{"formula": "1L-ZrNCl in contact with Cd(10-10)", "xc": "ML-r²SCAN+rVV10", "unrelaxed interfacial cleavage energy [J/m^2]": 0.29}
{"formula": "largely disordered Pt3Sr deposited on a-HfSiO4, interfacial oxygen 4.5 nm⁻²", "xc": "ML-DFT (r2SCAN)", "remark": "a learned potential made the glass; this method failed a lab check", "effective workfunction Φ_eff [eV]": 4.91}
{"formula": "TiGa3(112)/Ca3PN(110) stack", "xc": "ML-r²SCAN+rVV10", "remark": "this method failed a lab check", "work of separation [J/m^2]": 1.11}
{"formula": "Ag2SiTe3", "sg": "Cmc21, no. 36", "case": "(130) facet, from the bulk band edges", "xc": "ML-hybrid DFT (HSE06)", "VBM depth below vacuum [eV]": 5.34}
{"formula": "BeS4Sb2", "sg": "I-4, no. 82", "xc": "ML-r²SCAN and r²SCAN+rVV10", "ε(0)": 22.7}
{"formula": "AsBiPd3", "sg": "Immm, no. 71", "xc": "ML-DFT (r2SCAN)", "K0 [GPa]": 118}
{"formula": "Ac2AsFLa6O10", "sg": "P1, no. 1", "xc": "ML-hybrid DFT (HSE06)", "estimated VBM–CBM gap [eV]": 2.66}
{"formula": "non-crystalline Si–Al–Ti–O (17.9 at.% Si, 14.7 at.% Al, 3.2 at.% Ti and 64.2 at.% O)", "xc": "an ML model of a learned potential", "density [g/cc]": 2.48}
{"formula": "Sr9Sc6TiAl2O23", "sg": "P-1", "xc": "ML-DFT (r2SCAN)", "estimated VBM–CBM gap [eV]": 3.25}
{"formula": "GaNa2Sn2", "sg": "I41/amd, no. 141", "case": "(001) facet", "xc": "an ML model of the study of adsorption in HSE06 (starting from r²SCAN+rVV10's structures)", "COOH adsorption energy (HSE06) [eV]": -0.64}
{"formula": "Ca2GePt2", "sg": "Fdd2, no. 43", "xc": "ML-DFT (r2SCAN)", "K0 [GPa]": 85}
{"formula": "K3O6Sb2Sc", "sg": "P-3m1, no. 164", "xc": "ML-DFT (r2SCAN)", "estimated VBM–CBM gap [eV]": 3.05}